Machine-learning estimates for materials that may not exist (not calculations)

AgSr$_2$LaTi$_4$O$_{12}$ [P$\bar{4}$2m, #111] by ML-DFT-r2SCAN -> estimated band gap 1.80 eV
MgBeTe$_2$ [P2$_1$/c, #14] by ML-r2SCAN+rVV10 -> estimated band gap 2.49 eV
Zn$_2$AlPN$_4$ [I$\bar{4}$, #82] by ML-DFT-r2SCAN -> estimated band gap 3.45 eV
CaYScTiO6 [Pc] by ML-DFT-r2SCAN -> estimated band gap 3.68 eV